| formula | space group | theory | plasma frequency [eV] |
|---|---|---|---|
| Ge2IrMnY | No. 119 | ML-r2SCAN | 2.31 |